orthorhombic platinum iridium boride Pt2IrB2 in Pnnm by ML-r²SCAN => ΔHf -0.21 eV atom⁻¹
triclinic B2Ga2H2Na2O18P4 in P-1 by ML-r²SCAN => ΔHf -2.30 eV atom⁻¹
trigonal Mn7Ni4NpO2S14 in P-3 by ML-r²SCAN => ΔHf -1.04 eV atom⁻¹
hexagonal titanium rhodium carbide Ti3RhC2 in P6_3/mmc by ML-r²SCAN => ΔHf -0.90 eV atom⁻¹
MnRe3Sn2W2O19 in P-1 by ML-r2SCAN+U => ΔHf -1.91 eV atom⁻¹
orthorhombic Au4Cu2La12Y6Zn3 in Immm by ML-r²SCAN => ΔHf -0.35 eV atom⁻¹
MnCF3 in P-1 by ML-r2SCAN+rVV10 => ΔHf -2.09 eV atom⁻¹
BaLa2Rh in R-3m by ML-r²SCAN => ΔHf -0.40 eV atom⁻¹